Values estimated by a neural network for possibly hypothetical materials (not first-principles results).

ML-DFT-r2SCAN run on MgCuN8 (Pmn21) finished: ΔH_f = 0.15 eV/atom
ML-DFT-HSE06 run on CaKNaBr₄ (Imma) finished: predicted energy gap = 5.61 eV
ML-DFT-r2SCAN run on gallium oxynitride glass (GaO₀.₈₁₄N₀.₄₅₈) (remark: a learned potential made the glass) finished: predicted electronic band gap taking tail states into account = 2.31 eV
ML-r2SCANh run on In₂₁Al₃Sc₈P₃₂ (Cm) finished: optical dielectric constant = 8.7
ML-DFT-HSE06 run on Se₀.₅₁Te₀.₂₄Ge₀.₁₅Si₀.₁ glass (remark: a learned potential made the glass) finished: predicted energy gap excluding band tails = 1.95 eV
ML-DFT-r2SCAN run on ZnCr₅ (Cmmm), (010) surface plane finished: nitrogen adsorption energy calculated with the r²SCAN functional = -2.25 eV
ML-DFT-r2SCAN run on Ca₂TaO₆H₃ (Pnma) finished: bulk modulus = 68 GPa
ML-DFT-r2SCAN run on ordered Sr₀.₅Ca₀.₅F₂ (R3̄m) finished: electron effective mass m* = 0.57 m_e
ML-DFT-r2SCAN run on Al₅V₁₂Cr₂SbPd₄ (Pmm2) finished: predicted energy gap = 0.00 eV
ML-r2SCAN+U run on PuBiCs₂O₆ (Fm3̄m) finished: shear modulus = 53 GPa
ML-DFT-r2SCAN run on NbScB₄ (P6/mmm), (101̄2) surface plane finished: work function Φ = 4.11 eV
ML-r2SCAN+rVV10 with HSE06 band edges run on CuPd (110) deposited on CaO (110) finished: Φ_Bn = 2.59 eV
an ML model of the study of adsorption in HSE06+D4 (starting from r2SCAN's structures) run on In₄Y₃Ge (I4/mcm), (001) surface plane finished: O adsorption energy (HSE06+D4) = -1.75 eV
ML-DFT-r2SCAN run on HfO₂–CoPb interface (remark: a learned potential made the glass; this method failed a lab check) finished: effective workfunction Φ_eff = 4.21 eV
ML-HSE06 with spin–orbit coupling run on Si₀.₅Ge₀.₅–Si₀.₇₁₈₇₅Ge₀.₂₈₁₂₅ heterointerface on a (001) Si₀.₂₅Ge₀.₇₅ substrate (remark: this method failed a lab check) finished: CBO (Si₀.₇₁₈₇₅Ge₀.₂₈₁₂₅ relative to Si₀.₅Ge₀.₅) = -0.22 eV
ML-r2SCAN with HSE06's shift run on strontium niobium oxynitride glass (Sr₀.₅₅Nb₀.₄₅O₁.₅₂₉N₀.₀₉₈) (remark: a learned potential made the glass; this method failed a lab check) finished: predicted Tauc band gap = 4.48 eV
ML-HSE06 with spin–orbit coupling run on In₀.₇₅Ga₀.₂₅As–InAs₀.₅P₀.₅ heterointerface on a (001) In₀.₆₈₇₅Al₀.₃₁₂₅As substrate (remark: this method failed a lab check) finished: CBO (InAs₀.₅P₀.₅ relative to In₀.₇₅Ga₀.₂₅As) = 0.21 eV
ML-DD-RSH-CAM run on InAgTeS (Cc), substitutional zirconium on the indium site (remark: further charges may be stable) finished: transition level ε(+1/0) measured from the VBM = 1.36 eV
ML-DFT-r2SCAN run on ZnSr₂Ge₃ (P6₃/mmc) finished: shear modulus = 38.9 GPa
ML-r2SCAN+rVV10 run on Zn0.82Sn0.1Mg0.08Ox glass (remark: a learned potential made the glass) finished: Young's modulus of elasticity = 99 GPa
ML-DFT-r2SCAN run on Al dissolved in Ir at 600 K finished: free energy of grain boundary segregation = -0.24 eV
ML-DFT-r2SCAN run on HfSiO₄–largely disordered CaZr interface, with 7 interfacial O atoms per nm² (remark: a learned potential made the glass; this method failed a lab check) finished: effective workfunction Φ_eff = 3.63 eV
ML-r2SCAN with HSE06 band edges run on Zn₃BeCa₂P₄ (P2₁/m), substitutional indium on the beryllium site, at the allowed chemical potentials that minimize its formation energy (remark: further charges may be stable) finished: E_form (E_F at midgap) = 0.92 eV
ML-DFT-PBEsol run on Cr₅C₄N (Amm2) finished: bulk modulus = 367 GPa
ML-DFT-r2SCAN run on MoCu₂Ge₂Au (Pmc2₁) finished: plasma frequency ω_p = 3.36 eV
ML-DFT-r2SCAN run on calcium orthogermanate (Ca₂GeO₄) (Fddd), (001) surface plane, from the bulk band edges finished: ionisation energy = 7.05 eV
ML-DFT-HSE06 run on Sn₆NaK₂Br₁₅ (I4/mcm) finished: predicted energy gap = 2.89 eV
ML-DFT-r2SCAN run on Mg₀.₅₅N₀.₂₄H₀.₁₄C₀.₀₇ glass (ρ = 2.278 g/cm³) (remark: a learned potential made the glass) finished: static dielectric constant = 11.6
ML-DFT-r2SCAN run on IrGe (P2₁3), pair of Ge_Ir and Ir_Ge antisite defects, charge: 0 finished: swap energy ΔE_swap for two nearby atoms = 2.71 eV
ML-DFT-r2SCAN run on Ir/GaAs (110) Schottky junction finished: γ_int = 1.04 J/m2
ML-r2SCAN+rVV10 run on BaHg2Cd3F12 (Pmm2), (111) surface finished: surface energy σ = 0.61 J/m2
ML-r2SCAN+rVV10 run on Sb₀.₅₉Se₀.₂₉Ge₀.₁₂ glass (remark: a learned potential made the glass) finished: mass density (ρ) = 5.66 g/cm3